Output of a DFT surrogate for possibly hypothetical materials

With ML-r²SCAN+U+rVV10, we obtain for NbO(PO4) [P4/n] a shear elastic modulus of 62 GPa.
Calculations on tetragonal Pd2Mn4Gd [No. 136] with ML-r²SCAN+rVV10 yield a shear elastic modulus of 43.0 GPa.
With ML-DFT-r2SCAN, we obtain for tetragonal Ga4Ti3IrLa2 [No. 115] a shear elastic modulus of 41.1 GPa.
Calculations on orthorhombic Mn2Zn3O5 [No. 36] with ML-DFT-r2SCAN yield a shear elastic modulus of 32.2 GPa.
Calculations on monoclinic Mo18O49 [No. 10] with ML-DFT-r2SCAN yield a shear elastic modulus of 59 GPa.
Calculations on orthorhombic ZrSi4Bi12 [No. 58] with ML-DFT-r2SCAN yield a shear elastic modulus of 14.7 GPa.
Calculations on NaCo18Ge2B12 [I-42m] with ML-DFT-r2SCAN yield a shear elastic modulus of 116 GPa.
With ML-DFT-r2SCAN, we obtain for rhombohedral W6BeO12 [No. 146] a shear elastic modulus of 82 GPa.
With ML-DFT-r2SCAN, we obtain for rhombohedral Y3TeN3O13 [No. 146] a shear elastic modulus of 21.5 GPa.
Calculations on LiDyP4O12 [C2/c] with ML-DFT-r2SCAN yield a shear elastic modulus of 40.5 GPa.
With ML-r²SCAN+rVV10, we obtain for Cs8(OH)4(SeH)3F [Pm] a shear elastic modulus of 7.3 GPa.
With ML-DFT-r2SCAN, we obtain for monoclinic ReLa3O8 [No. 14] a shear elastic modulus of 49 GPa.
With ML-DFT-r2SCAN, we obtain for monoclinic Bi5O10Br [No. 14] a shear elastic modulus of 29.7 GPa.
Calculations on tetragonal Rh3Co7Cr3Ti6 [No. 128] with ML-DFT-r2SCAN yield a shear elastic modulus of 93 GPa.
With ML-r²SCAN+rVV10, we obtain for cubic CeSrAsP [No. 216] a shear elastic modulus of 39.3 GPa.
With ML-r²SCAN+U, we obtain for monoclinic Cr3LiO8 [No. 12] a shear elastic modulus of 34.9 GPa.